| crystal | space group | case | functional | remark | result |
|---|---|---|---|---|---|
| Hf2GeO6 | P321 | (02-21) surface, from the bulk band edges | ML-hybrid DFT (HSE06) | - | ionisation energy 8.6 eV |
| hexagonal Ti5Si3(10-10)/cuprite Cu2O(110) | - | - | ML-r2SCAN+rVV10 with HSE06 band edges | this method failed a lab check | Ec − EF at the interface 0.6 eV |
| La3Sc4PWC4Se2 | I-4 | (103) surface | ML-DFT (r2SCAN) | - | surface formation energy 1.1 J/m2 |
| glassy Te-Sb-Se-Ge (21 at.% Sb, 13 at.% Se and 12 at.% Ge, balance Te) | - | - | ML-r2SCAN+rVV10 | a learned potential made the glass | elastic modulus 20 GPa |
| ZrNi/O-terminated diamond(110) interface | - | - | ML-DFT (r2SCAN) | - | interfacial energy -3.7 J/m2 |
| BeCaB2O5 | P-42m, no. 111 | - | ML-DFT (r2SCAN) | - | shear modulus 94 GPa |
| Sn3Ni2O8 | P4_332, no. 212 | - | ML-r2SCAN0 | - | low-frequency dielectric constant 9 |
| Zr31AlN32 | P-42m, no. 111 | - | ML-DFT (r2SCAN) | - | K0 263 GPa |